Estimated by a model fitted to DFT

Formula, Symmetry, Case, Theory, Remark, Result
sapphire (Al2O3), -, F atom at an interstitial site beside Li on the Al site, estimated HSE06, shallow levels aren't counted, ε(+2/+1) referenced to the valence band edge 0.41 eV
monoclinic HfO2, -, single F interstitial with Ni at an interstitial site as its nearest neighbour, ML-predicted HSE06, -, binding energy for F_i(-1) + Ni_i(-1) → F_i–Ni_i(-2) 0.21 eV
SiC, F-43m, "vacancy-mediated N_Si (V_Si partner) in the +3 charge state, 3C", ML-HSE06, -, migration enthalpy 7.16 eV